Surrogate-model predictions

Within ML-estimated HSE06, In on Hf's site next to interstitial N in monoclinic HfO2 in P21/c (remark: shallow levels aren't counted) is found to have a (0/+) charge transition level above the VBM of 2.34 eV.